Surrogate-model predictions for materials that may not exist (not simulated directly).

At the ML-r2SCAN meta-GGA level, the (1 1 0) surface of ErCoSb [I4/mmm] shows a mean in-plane tensile surface stress of 0.94 N/m.

According to ML-r2SCAN meta-GGA, the (0001) surface of ScNiB₃ [P6̄m2] has a mean in-plane tensile surface stress of 1.86 N/m.

According to ML-r2SCAN meta-GGA, the (1 0 0) surface of LuPO₄ (lutetium phosphate) [I4₁/amd] has a mean in-plane tensile surface stress of 1.80 N/m.

According to ML-r2SCAN meta-GGA, the (001) surface of AgCu2PSe4 [I-42m] has a mean in-plane tensile surface stress of 0.17 N/m.

At the ML-r2SCAN meta-GGA level, the (0 0 1) surface of VIr₂ [Immm] shows a mean in-plane tensile surface stress of 2.90 N/m.

At the ML-r2SCAN+rVV10 level, the (1 1 2) surface of Ba₂RuO₃ [Immm] shows a mean in-plane tensile surface stress of 0.76 N/m.

At the ML-r2SCAN meta-GGA level, the (101̄1) surface of CaTi₃Nb₃Al [R3m] shows a mean in-plane tensile surface stress of 1.32 N/m.

At the ML-r2SCAN meta-GGA level, the (1 1 0) surface of Sr₂YbSbO₆ [Fm3̄m] shows a mean in-plane tensile surface stress of 0.37 N/m.